Calculated results with some random noise added

approximate HSE06 gives $\mathrm{La_{Zr}}$–$\mathrm{Ti_{Zr}}$ in baddeleyite (zirconia) (remark: the host may rearrange around La_Zr–Ti_Zr(+1); the host may rearrange around La_Zr–Ti_Zr(+2)) a (2+/1+) defect level above the top of the valence band of 0.59 eV. approximate HSE06 gives $\mathrm{V_{Hf}}$–$\mathrm{V_{O}}$ in ordered Hf$_{0.5}$Zr$_{0.5}$O$_{2}$ (space group Pc, monoclinic) (ordered alloy structure) (remark: the host may rearrange around v_Hf–v_O(+2); a lower state of v_Hf–v_O(+2) may be missing; the host may rearrange around v_Hf–v_O(+1)) a (2+/1+) defect level above the top of the valence band of 1.76 eV. approximate HSE06 predicts that $\mathrm{La_{Hf}}$–$\mathrm{Y_{Hf}}$ in ferroelectric orthorhombic hafnium oxide (remark: the host may rearrange around La_Hf–Y_Hf(+2); the host may rearrange around La_Hf–Y_Hf(+1)) has a (2+/1+) defect level above the top of the valence band of 0.08 eV. approximate HSE06 predicts that Mn on Ga's site next to P on N's site in wurtzite GaN (space group P63mc) has a (2+/1+) defect level above the top of the valence band of 0.65 eV. approximate HSE06 gives $\mathrm{Hf_{Al}}$–$\mathrm{V_{Al}}$ in alpha-alumina a (1+/0) defect level above the top of the valence band of 1.1 eV. approximate HSE06 predicts that $\mathrm{H_{i}}$–$\mathrm{H_{i}}$ in rhombohedral perovskite lanthanum aluminate (remark: at or just beyond a band edge in HSE06) has a (0/2−) defect level above the top of the valence band of 4.8 eV. approximate HSE06 predicts that $\mathrm{P_{Si}}$–$\mathrm{Ti_{Si}}$ in beta-silicon nitride has a (0/2−) defect level above the top of the valence band of 3.94 eV. approximate HSE06 predicts that $\mathrm{V_{O}}$–$\mathrm{H_{i}}$ in bixbyite scandium oxide (remark: the atom fills the vacancy) has a (1+/0) defect level above the top of the valence band of 4.79 eV.